Output of a DFT surrogate for possibly hypothetical materials (not simulated directly).

[ML-HSE] Ge4Te3S (space group P-1), (1-12) surface, from the bulk band edges: E_vac − E_VBM = 4.84 eV
[ML-HSE] NaBSe3 (space group Pnma): estimated band gap = 2.25 eV
[ML-r²SCAN] amorphous (Al2O3)0.439(BaO)0.388(HfO2)0.173 (remark: a learned potential made the glass): static dielectric constant ε_0 = 11.1
[ML-GGA-PBEsol] Sr2AsO4 (space group I4/mmm): room-temperature resistivity = 41.1 μΩ-cm
[ML-HSE06+SOC] GaSb0.75P0.25/Zn0.6875Cd0.3125Se0.5625Te0.4375 heterojunction, strained to In0.125Al0.875As (001) (remark: this method failed a lab check): valence-band offset (GaP0.25Sb0.75 minus Zn0.6875Cd0.3125Se0.5625Te0.4375) = 0.95 eV
[ML-r2SCAN+U and HSE06] Y6Al3V7Ga2O27 (space group P2_1/c): static ε_r = 17.2
[ML-r2SCAN+rVV10] MgZn2Cd2Te5 (space group I-4m2), (100) surface, from the bulk band edges: E_vac − E_VBM = 5.53 eV
[an ML model of the study of a defect (r2SCAN+rVV10, against HSE06's band edges)] MoS2 (space group P6_3/mmc), fluorine-for-sulfur substitution (remark: further charges may be stable): defect formation enthalpy at mid-gap E_F under the growth conditions most favourable to the defect = 1.38 eV